ordered In0.25Al0.75P (space group P-43m), temperature: 300
functional: ML-r2SCAN+rVV10
isotopically pure average lattice thermal conductivity at 300 K (r2SCAN, BTE): 37 W/mK

AgMgZnAcTe4 (space group I-4)
functional: ML-DFT (r2SCAN)
B_0: 42.6 GPa

Ir(111)/monolayer SnSe contact
functional: ML-r2SCAN+rVV10 with HSE06 band edges
remark: this method failed a lab check
electron barrier height: 0.77 eV

Ti(10-11)/monolayer ZrNCl contact
functional: ML-r2SCAN+rVV10 with HSE06 band edges
remark: this method failed a lab check
electron barrier height: -0.27 eV

Fe5Si3 contact to Si(111), with Ti segregated at the interface
functional: ML-DFT (r2SCAN)
interfacial energy per unit area (γ_int): 0.83 J m⁻²

CaAgHgPdF12 (space group P21/m)
functional: ML-r2SCAN+U and HSE06
clamped-ion dielectric permittivity ε(∞): 3.19

Si2SnSe2O10 (space group P21)
functional: ML-r2SCAN+rVV10
electron effective mass m*: 1.36 m_e

Rb3CdBr5 (space group I4/mcm)
functional: ML-r2SCAN and r2SCAN+rVV10
ε(0): 6.6

Pd2YSi2C (space group I4/mmm), (101) face
functional: ML-DFT (r2SCAN)
E_vac − E_F: 3.17 eV

a-Sm0.9Hf0.1O1.55/4H-SiC insulator-semiconductor interface
functional: ML-r2SCAN with hybrid band edges
remark: a learned potential made the glass; this method failed a lab check; 4f levels left out
conduction band discontinuity (barrier for electrons): -0.22 eV

tetragonal Ga2AsP(001) [zincblende (100)] on top of cubic Si(110)
functional: ML-r2SCAN+rVV10 with HSE06 band edges
valence band offset of the film with respect to the substrate: -0.14 eV

yttrium silver thorium telluride (YAgThTe4) (space group P31m)
functional: ML-DFT (r2SCAN)
remark: without LO-TO splitting
maximum zone-center phonon frequency (no LO-TO splitting): 173 cm⁻¹

amorphous Bi51Te11Se38
functional: ML-r2SCAN+rVV10
remark: a learned potential made the glass
elastic modulus (E): 25.6 GPa

hexagonal CaAgP(10-10) contacted by fcc Pd(100)
functional: ML-r2SCAN+rVV10 with HSE06 band edges
remark: this method failed a lab check
electron barrier height: 0.11 eV

intermetallic SrHgCd2 (space group Cmcm), (121) face
functional: ML-DFT (r2SCAN)
E_vac − E_F: 3.35 eV

Mg2Mn(GeO4)2·2H2O (space group P-1)
functional: ML-r2SCAN+U+rVV10
predicted energy gap: 2.66 eV

LaTe contact to diamond(001)
functional: ML-DFT (r2SCAN)
interfacial energy per unit area (γ_int): 4.16 J m⁻²

amorphous SiO2/HfO2 with an oxide layer of 75% Al and 25% Sc
functional: ML-DFT (r2SCAN)
remark: a learned potential made the glass; this method failed a lab check; the HfO2 is largely crystalline
threshold voltage shift ΔV_th: 0.070 V

Sr4Mg4Cu10Te15SeCl2 (space group Cm)
functional: ML-DFT (PBEsol)
rigidity modulus: 14.4 GPa

Zn4FePt8Au2 (space group P-4)
functional: ML-DFT (r2SCAN)
enthalpy of formation: -0.36 eV/atom

NaTa3Sb4W2O20 (space group C2)
functional: ML-DFT (r2SCAN)
electron effective mass m*: 2.05 m_e

Mg2Li2Si4O11 (space group P-1), (10-1) face
functional: ML-DFT (r2SCAN)
valence band maximum below the vacuum level: 6.65 eV

BaPd5Al3 (space group Cmcm)
functional: ML-DFT (r2SCAN)
resistivity ρ at 300 K: 31.4 μΩ cm

Cs3BN2 (space group C2/c)
functional: ML-hybrid DFT (HSE06)
clamped-ion dielectric permittivity ε(∞): 3.52